Estimates, from a fitted model

Columns: ML-estimated rigidity [GPa]; ML-estimated Debye temperature [kelvins]; ML-estimated heat conductivity [W m⁻¹ K⁻¹]; ML-estimated elastic modulus E [GPa]; ML-estimated volume per atom [Å³]
CSn, 100 460 161 230 15.80
Na4Zn23, 35 320 51 90 17.18
Nd1.6Sr0.4NiO4, 73 400 2.33 180 12.79
MgZrO3, 90 620 7.3 240 11.21
CoCrPd, 78 390 25.1 210 12.99
MgSb, 23 250 2.90 58 27.2
orthorhombic Ge4Zr5 (space group #62), 80 380 9.2 200 18.95
RbCaCl3, 13 230 1.56 31 30.3
O7Sc2Sm2Sr, 80 490 2.08 200 13.47
EuNO9V2, 26 330 2.10 68 13.84
Nb2BSe, 100 460 29.9 260 14.91
Cu3O12Ru2Si3, 57 480 4.40 160 10.63
KCoF2.99Cl0.01, 38 440 3.78 90 13.53
Eu2H3NaO, 27 310 2.81 64 15.07
ZrMoTi, 39 270 18.2 110 18.53
HC2S2N3, 6.5 240 4.07 16 14.02
AlLaPd4, 47 290 25.1 130 17.72
Ga6Hg, 21 200 28.7 55 20.0
Nb3Ga8, 90 440 15.9 220 15.95
Ce3Ga5, 42 270 5.4 100 23.4
OP2Si2, 33 450 11.2 79 18.23
Ca2SnSiS6 (space group Fm-3m), 21 290 0.97 53 23.2
Cu3HoO7Sr2, 67 430 6.0 170 12.48
CdNi2Sb2Sn, 38 250 30.3 100 19.67
cubic Ba0.42Ni4Sb8.66Sn3.34 (space group #204), 43 260 15.7 110 23.0
Fe0.98Ni0.02, 78 460 73 200 11.79
Ni5GeN4, 90 460 20.8 220 9.71
C2MgO6Sr, 40 490 3.14 100 11.31
orthorhombic BeGa2O4 (space group #62), 110 680 12.0 280 9.19
Si0.75Ge0.25C1.017B0.015, 180 960 101 410 10.77
CaCd2, 22 220 34.2 56 25.7
orthorhombic F2ORu (space group #71), 35 330 6.4 90 12.15